Co₇₁Nb₁₈Ta₁₁ amorphous alloy / ML-r²SCAN (remark: a learned potential made the glass; the modulus is about 15% above a fully relaxed glass's) / Young modulus: 160 GPa
Co₅₀Ir₃₁Pt₁₉ amorphous alloy / ML-r²SCAN (remark: a learned potential made the glass) / gravimetric density: 14.50 g/cm³
tantalum vanadium oxide Ta₃VO₁₀ (#14) / ML-r²SCAN / incompressibility: 124 GPa
Mg-Hf-Zr-Rh compound MgHf₂ZrRh₄ (#111) / ML-r²SCAN / E_form: -0.87 eV/atom
amorphous Al49La36Si15 oxide / ML-r2SCAN+rVV10 (remark: a learned potential made the glass) / formation energy per atom: -3.42 eV/atom
V-Cr-Mn compound V₅Cr₆Mn (#65), neutral point defect v_V, V-rich / ML-r²SCAN / ΔEf: 2.78 eV
interface between V(110) and B-terminated ZrB₂(0001) / ML-r2SCAN+rVV10 (remark: this method failed a lab check) / W_sep: 6.59 J/m2
Ba-Ag-In compound BaAgIn₂ (#63) / ML-r²SCAN / incompressibility: 39.5 GPa
AlV₄C₂As (#187) / ML-r²SCAN / E_form: -0.59 eV/atom
niobium copper arsenide Nb₂CuAs (#11) / ML-r²SCAN / modulus of rigidity (G): 90 GPa
F-terminated diamond(110) contacted by NbCr₂ / ML-r2SCAN with HSE06 band edges (remark: this method failed a lab check) / electron injection barrier: 1.02 eV
amorphous Ge11Ga4Se85 / ML-r2SCAN with HSE06's shift (remark: a learned potential made the glass; this method failed a lab check) / predicted Eg (Tauc): 1.55 eV
cadmium niobium oxide Cd₄Nb₂O₉ (#165) / ML-HSE06 / E_form: -1.91 eV/atom
a-Al₂O₃ with a Pt₃Sr overlayer / ML-r²SCAN (remark: a learned potential made the glass) / work of adhesion Wad for rigid separation: 1.54 J/m2
RbCeSe2F (P21/m), Rb migration by the vacancy mechanism, charge: 1, path: the easiest / ML-HSE06 on a learned potential's paths / migration barrier Em: 0.65 eV
bilayer Mo₆LiSe₆ / ML-r2SCAN+rVV10 (remark: this method failed a lab check) / work of separation W_sep: 0.349 J/m2